Estimates, from a fitted model

For each compound: ML-estimated stiffness coefficient C44 [GPa]; ML-estimated thermal conductivity κ [W/(cm K)]; ML-estimated bulk modulus [GPa]; ML-estimated melting point [kelvin]; ML-estimated elastic modulus [GPa]
Ir3Al2(GeO4)3 100 0.059 206 1627 246
N0.92Y0.08 (#227) 11 0.030 18.1 503 24.5
CeFe4Sn8 intermetallic 45 0.042 89 1192 125
BaAs4S7 17 0.009 23.1 851 33.8
tantalum cerium germanide Ta0.6Ce0.4Ge2 66 0.12 117 1621 174
Nb0.3Mo0.7 intermetallic 79 1.0 239 2536 249
ruthenium tungsten oxide RuW2O8 52 0.047 113 1463 132
yttrium nitride Y2N 35 0.18 95 2103 127
erbium gallium antimonide ErGa3Sb4 26 0.047 61 977 70
PdClF 12 0.044 38.9 765 38.8
SrCa2 intermetallic 11 0.55 16.1 985 18.2
zirconium lutetium boride Zr0.94Lu0.06B2 240 1.0 235 3430 501
CaCl1.9F0.1 12 0.022 31.2 1023 36.7
CuF6KLa 27 0.017 54 1205 67
hafnium yttrium oxide Hf0.62Y0.38O1.909 (#225) 90 0.026 178 2806 251
Rb2TeF6 10 0.008 19.2 793 25.4
TiNbMo intermetallic 48 0.28 179 2143 152